glassy Ta$_{0.54}$Zr$_{0.27}$Ti$_{0.13}$Sc$_{0.06}$O$_{2.24}$ by ML-r²SCAN with HSE06's shift (remark: a learned potential made the glass; this method failed a lab check) => estimated E$_g$ (Tauc) 4.5 eV
glassy Hf$_{0.38}$Te$_{0.38}$Ge$_{0.24}$ by ML-r²SCAN with HSE06's shift (remark: a learned potential made the glass; this method failed a lab check) => estimated E$_g$ (Tauc) 1.7 eV
glassy Ta$_{0.56}$Zr$_{0.31}$Bi$_{0.13}$O$_{2.21}$ by ML-r²SCAN with HSE06's shift (remark: a learned potential made the glass; this method failed a lab check) => estimated E$_g$ (Tauc) 4.5 eV
glassy S$_{0.44}$Se$_{0.33}$Sb$_{0.12}$Te$_{0.11}$ by ML-r²SCAN with HSE06's shift (remark: a learned potential made the glass; this method failed a lab check) => estimated E$_g$ (Tauc) 1.2 eV
glassy Zr$_{0.7}$La$_{0.26}$Ba$_{0.04}$O$_{1.83}$ by ML-r²SCAN with HSE06's shift (remark: a learned potential made the glass; this method failed a lab check) => estimated E$_g$ (Tauc) 5.2 eV
glassy Si$_{0.88}$Nb$_{0.12}$O$_x$ by ML-r²SCAN with HSE06's shift (remark: a learned potential made the glass; this method failed a lab check) => estimated E$_g$ (Tauc) 5.2 eV
amorphous Ta43Mg30La27 oxide by ML-r²SCAN with HSE06's shift (remark: a learned potential made the glass; this method failed a lab check) => estimated E$_g$ (Tauc) 5.1 eV
glassy Si$_{0.74}$B$_{0.16}$Hf$_{0.1}$O$_{1.92}$ by ML-r²SCAN with HSE06's shift (remark: a learned potential made the glass; this method failed a lab check) => estimated E$_g$ (Tauc) 6.7 eV
glassy B$_{0.44}$Si$_{0.32}$Ta$_{0.24}$O$_{1.9}$ by ML-r²SCAN with HSE06's shift (remark: a learned potential made the glass; this method failed a lab check) => estimated E$_g$ (Tauc) 5.3 eV
amorphous As20Si20Te44Se16 by ML-r²SCAN with HSE06's shift (remark: a learned potential made the glass; this method failed a lab check) => estimated E$_g$ (Tauc) 1.1 eV
glassy Ge$_{0.58}$Zr$_{0.24}$Ti$_{0.11}$Bi$_{0.07}$O$_{1.97}$ by ML-r²SCAN with HSE06's shift (remark: a learned potential made the glass; this method failed a lab check) => estimated E$_g$ (Tauc) 4.6 eV
amorphous Zr81As13Si6 oxide by ML-r²SCAN with HSE06's shift (remark: a learned potential made the glass; this method failed a lab check) => estimated E$_g$ (Tauc) 5.0 eV
glassy Te$_{0.67}$S$_{0.21}$Sb$_{0.12}$ by ML-r²SCAN with HSE06's shift (remark: a learned potential made the glass; this method failed a lab check) => estimated E$_g$ (Tauc) 0.6 eV
glassy Al$_{0.62}$Ti$_{0.24}$Nb$_{0.14}$O$_{1.76}$ by ML-r²SCAN with HSE06's shift (remark: a learned potential made the glass; this method failed a lab check) => estimated E$_g$ (Tauc) 4.3 eV
glassy Hf$_{0.39}$Al$_{0.36}$Ga$_{0.25}$O$_{1.7}$ by ML-r²SCAN with HSE06's shift (remark: a learned potential made the glass; this method failed a lab check) => estimated E$_g$ (Tauc) 5.3 eV
glassy Si$_{0.52}$Ta$_{0.31}$K$_{0.09}$Y$_{0.08}$O$_{1.98}$ by ML-r²SCAN with HSE06's shift (remark: a learned potential made the glass; this method failed a lab check) => estimated E$_g$ (Tauc) 5.2 eV
glassy Se$_{0.44}$S$_{0.37}$Ge$_{0.19}$ by ML-r²SCAN with HSE06's shift (remark: a learned potential made the glass; this method failed a lab check) => estimated E$_g$ (Tauc) 2.0 eV
glassy germanium yttrium indium hafnium oxynitride (Ge$_{0.51}$Y$_{0.21}$In$_{0.2}$Hf$_{0.08}$O$_{1.328}$N$_{0.311}$) by ML-r²SCAN with HSE06's shift (remark: a learned potential made the glass; this method failed a lab check) => estimated E$_g$ (Tauc) 3.5 eV
amorphous Co69Ti20P11 oxide by ML-r²SCAN with HSE06's shift (remark: a learned potential made the glass; this method failed a lab check) => estimated E$_g$ (Tauc) 4.0 eV
glassy hafnium zinc zirconium oxynitride (Hf$_{0.42}$Zn$_{0.38}$Zr$_{0.2}$O$_{1.456}$N$_{0.11}$) by ML-r²SCAN with HSE06's shift (remark: a learned potential made the glass; this method failed a lab check) => estimated E$_g$ (Tauc) 4.2 eV
amorphous Zr oxynitride with 46% N by ML-r²SCAN with HSE06's shift (remark: a learned potential made the glass; this method failed a lab check) => estimated E$_g$ (Tauc) 3.0 eV
glassy Ga$_{0.5}$Ge$_{0.28}$As$_{0.22}$ by ML-r²SCAN with HSE06's shift (remark: a learned potential made the glass; this method failed a lab check) => estimated E$_g$ (Tauc) 0.8 eV
amorphous Ta57Si29Hf14 oxide by ML-r²SCAN with HSE06's shift (remark: a learned potential made the glass; this method failed a lab check) => estimated E$_g$ (Tauc) 4.9 eV
glassy S$_{0.88}$Ge$_{0.12}$ by ML-r²SCAN with HSE06's shift (remark: a learned potential made the glass; this method failed a lab check) => estimated E$_g$ (Tauc) 2.5 eV
glassy Ti$_{0.49}$Ta$_{0.4}$La$_{0.11}$O$_{2.15}$ by ML-r²SCAN with HSE06's shift (remark: a learned potential made the glass; this method failed a lab check) => estimated E$_g$ (Tauc) 4.3 eV
glassy S$_{0.8}$Si$_{0.13}$Ge$_{0.07}$ by ML-r²SCAN with HSE06's shift (remark: a learned potential made the glass; this method failed a lab check) => estimated E$_g$ (Tauc) 2.5 eV
glassy Se$_{0.7}$Ge$_{0.22}$Sb$_{0.08}$ by ML-r²SCAN with HSE06's shift (remark: a learned potential made the glass; this method failed a lab check) => estimated E$_g$ (Tauc) 1.7 eV
glassy La$_{0.56}$Al$_{0.24}$Mg$_{0.2}$O$_{1.4}$ by ML-r²SCAN with HSE06's shift (remark: a learned potential made the glass; this method failed a lab check) => estimated E$_g$ (Tauc) 5.3 eV
glassy hafnium zirconium aluminum oxynitride (Hf$_{0.5}$Zr$_{0.34}$Al$_{0.16}$O$_{0.98}$N$_{0.627}$) by ML-r²SCAN with HSE06's shift (remark: a learned potential made the glass; this method failed a lab check) => estimated E$_g$ (Tauc) 3.4 eV
amorphous Ge30Al30Se40 by ML-r²SCAN with HSE06's shift (remark: a learned potential made the glass; this method failed a lab check) => estimated E$_g$ (Tauc) 1.4 eV
amorphous Ta47Se32Ti21 oxide by ML-r²SCAN with HSE06's shift (remark: a learned potential made the glass; this method failed a lab check) => estimated E$_g$ (Tauc) 4.2 eV
glassy AlLaO$_x$ (Al:La = 89:11) by ML-r²SCAN with HSE06's shift (remark: a learned potential made the glass; this method failed a lab check) => estimated E$_g$ (Tauc) 6.3 eV